Estimates, from a fitted model

Columns: ML-estimated band gap [electron volts]; ML-estimated Debye characteristic temperature [K]
Nd4Te3S4: 1.3 223
K2Si2Te3S8: 2.3 200
Ba2As0.9Bi1.1Se5: 1.1 189
Sm3LaS2.29Se0.71O3: 3.3 325
C2Se2NCl3: 2.8 153
KCl0.1Br0.9 [Fm-3m]: 7.1 174
Cl6Rb2Ru: 1.7 155
KY2BiO5: 3.3 349